A fitted model's guesses for real and hypothetical materials:

compound; space group; case; method; remark; result
stack with a mixed oxide of titanium (75%) and calcium (25%) between amorphous SiO2 and amorphous HfO2; -; -; ML-r²SCAN; "a learned potential made the glass; this method failed a lab check; the HfO2 is largely crystalline"; threshold shift -0.266 V
rhombohedral Ce2H4S; R-3m; (0001) facet, from the bulk band edges; ML-HSE; -; ionization energy 4.88 eV